Predictions of a model fitted to DFT for real and hypothetical materials (not calculations).

* Be4S5 [C2/c, no. 15]: ML-r2SCAN+rVV10 ΔEf -1.0 eV atom⁻¹
* NaCaPd6 [P63/mmc]: ML-r2SCAN shear modulus 38 GPa
* Li2PbS2 [P-3m1, no. 164], at 300 K: ML-r2SCAN lattice thermal conductivity κl in the absence of isotopic disorder 1.7 W/(m·K)
* SrTiSiO5 [C2/c, no. 15], substitutional chlorine impurity at the oxygen site (ClO): ML-HSE06 (remark: further charges may be stable) (+1/0) CTL above the VBM 3.9 eV
* Li4PaSe4 (001) [C2/m, no. 12]: ML-r2SCAN IP 3.3 eV
* W2C3 [P-31c]: ML-r2SCAN+U shear modulus 219 GPa
* Ti2Zr2C3 [C2/m], (201) surface: ML-r2SCAN γ_surf 2.3 J/m2
* SrO3 [Aea2, no. 41], substitutional samarium impurity at the strontium site (SmSr): an ML model of the study of a defect (r2SCAN, against HSE06's band edges, with one trapped carrier's self-interaction removed) (remark: further charges may be stable) ΔHf of the defect at EF = E_VBM + Eg/2 in its most favorable growth limit 0.5 eV